Surrogate-model predictions

ML-estimated DFT-HSE06 gives a pair made of copper at an interstitial site and a boron-for-gallium substitution in beta-gallium sesquioxide (remark: shallow levels aren't counted) a (1-/1+) CTL above the VBM of 4.07 eV. ML-predicted DFT-HSE06 gives Li on Al's site next to Zr on Al's site in α-Al2O3 (R-3c) (remark: shallow levels aren't counted) a (2-/1-) CTL below the CBM of 0.97 eV. ML-DFT-HSE06 gives Sc on Zr's site next to interstitial Cl in monoclinic ZrO2 (P21/c) a complex binding energy (isolated defects minus complex) for n-type limit, E_F = E_c of 0.17 eV. surrogate DFT-HSE06 gives a pair made of a substitutional lithium dopant and a substitutional gallium dopant in diamond-cubic germanium (Fd-3m) (remark: shallow levels aren't counted) a (2-/1-) CTL above the VBM of 0.26 eV. ML-DFT-HSE06 predicts that interstitial chromium (Cr_i) diffusion in zinc blende cadmium(II) telluride (3+ charge state) has a migration barrier of 0.95 eV. estimated DFT-HSE06 gives a pair made of sodium at an interstitial site and beryllium at an interstitial site in α-quartz silicon(IV) oxide a complex binding energy (isolated defects minus complex) for neutral defects of 0.63 eV. ML-predicted DFT-HSE06 gives Sn on Si's site next to Ti on Si's site in beta-Si3N4 (P63/m) a complex binding energy (isolated defects minus complex) for p-type limit, E_F = E_v of -0.02 eV. surrogate DFT-HSE06 predicts that a pair made of oxygen at an interstitial site and a phosphorus-for-nitrogen substitution in hexagonal gallium mononitride has a complex binding energy (isolated defects minus complex) for P_N (q = +1) + O_i (q = +1) + 2 h⁺ → (P_N–O_i) (q = +4) of 2.28 eV. estimated DFT-HSE06 predicts that a pair made of a hafnium monovacancy and a copper-for-hafnium substitution in ferroelectric orthorhombic hafnium(IV) oxide (remark: shallow levels aren't counted) has a (3-/2-) CTL above the VBM of 2.03 eV. estimated DFT-r2SCAN gives interstitial phosphorus (P_i) diffusion in ordered zinc blende SiGe (3+ charge state) a migration barrier of 1.23 eV. ML-DFT-HSE06 predicts that a pair made of a substitutional zinc dopant and a substitutional gold dopant in diamond cubic elemental silicon (remark: shallow levels aren't counted) has a (1-/0) CTL above the VBM of 0.38 eV. ML-predicted DFT-HSE06 gives interstitial gold (Au_i) diffusion in zinc blende boron nitride (1- charge state) a migration barrier of 2.41 eV. ML-DFT-HSE06 predicts that Cd on La's site next to Ti on La's site in hexagonal La2O3 (P-3m1) has a complex binding energy (isolated defects minus complex) for Cd_La (q = -1) + Ti_La (q = 0) → (Cd_La–Ti_La) (q = -1) of 0.23 eV. ML-predicted DFT-HSE06 predicts that vacancy-assisted diffusion of substitutional tellurium on oxygen sites in zircon-type hafnium(IV) silicate (2+ charge state) has a migration barrier of 3.46 eV. estimated DFT-HSE06 gives a pair made of a tungsten-for-gallium substitution and a carbon-for-phosphorus substitution in zinc blende gallium monophosphide (F-43m) a complex binding energy (isolated defects minus complex) for C_P (q = -1) + W_Ga (q = +2) → (C_P–W_Ga) (q = +1) of 0.99 eV. ML-estimated DFT-HSE06 predicts that a pair made of a phosphorus-for-carbon substitution and a calcium-for-silicon substitution in 4H-carborundum (P63mc) has a complex binding energy (isolated defects minus complex) for Ca_Si (q = -2) + P_C (q = +1) → (Ca_Si–P_C) (q = -1) of 0.91 eV.